Estimated by a model fitted to DFT

- monoclinic LuNbO<sub>4</sub>(010) with an orthorhombic Nb<sub>3</sub>B<sub>4</sub>(001) overlayer: estimated r²SCAN+rVV10 (remark: this method failed a lab check: work of separation) work of separation 1.79 J m⁻²
- orthorhombic Bi<sub>2</sub>SiO<sub>5</sub>(100) with a tetragonal SnO(001) overlayer: estimated r²SCAN+rVV10 work of separation 0.51 J m⁻²
- Pnma ZrGe(010) on Pm-3n Nb3Au(110): estimated r²SCAN+rVV10 work of separation 4.16 J m⁻²
- cubic PmPo(100) with a hexagonal Pt<sub>2</sub>B(0001) overlayer: estimated r²SCAN+rVV10 work of separation 2.43 J m⁻²
- P63/mmc InGaO3(0001) on P63/m Si3N4(11-20): estimated r²SCAN+rVV10 work of separation 1.97 J m⁻²
- cubic Cu<sub>3</sub>NbS<sub>4</sub>(110) with a hexagonal ZrB<sub>2</sub>(10-11) overlayer: estimated r²SCAN+rVV10 (remark: this method failed a lab check: work of separation) work of separation 1.64 J m⁻²
- tetragonal Bi<sub>2</sub>O<sub>2</sub>Te(101) with a cubic LaH<sub>2</sub>(111) overlayer: estimated r²SCAN+rVV10 (remark: this method failed a lab check: work of separation) work of separation 1.47 J m⁻²
- tetragonal SrO<sub>2</sub>(001) with a hexagonal HfB<sub>2</sub>(11-20) overlayer: estimated r²SCAN+rVV10 (remark: this method failed a lab check: work of separation) work of separation 5.24 J m⁻²
- CuAu(101) on AlF3(10−10) (rhombohedral trifluoride structure): estimated r²SCAN+rVV10 (remark: this method failed a lab check: a work of adhesion's change between two substrates) work of separation 0.3 J m⁻²
- cubic NdB<sub>6</sub>(111) with a cubic NiSi<sub>2</sub>(111) overlayer: estimated r²SCAN+rVV10 work of separation 1.57 J m⁻²
- K(110) on YVO<sub>4</sub>(100): estimated r²SCAN+rVV10 (remark: this method failed a lab check: a work of adhesion's change between two substrates) work of separation 0.71 J m⁻²
- cubic Pt(111) with a cubic RuAl(111) overlayer: estimated r²SCAN+rVV10 work of separation 4.72 J m⁻²
- tetragonal AlGaAs<sub>2</sub>(100) [zincblende (110)] with a cubic Th(100) overlayer: estimated r²SCAN+rVV10 (remark: this method failed a lab check: work of separation) work of separation 2 J m⁻²
- I4/mcm Cr5B3(001) on C2/c BiO2(100): estimated r²SCAN+rVV10 (remark: this method failed a lab check: work of separation) work of separation 5.29 J m⁻²
- cubic Na(100) with an orthorhombic Cu<sub>3</sub>Al(021) overlayer: estimated r²SCAN+rVV10 work of separation 1.34 J m⁻²
- tetragonal BaNb<sub>4</sub>O<sub>6</sub>(001) with a tetragonal CoSn<sub>2</sub>(101) overlayer: estimated r²SCAN+rVV10 work of separation 0.96 J m⁻²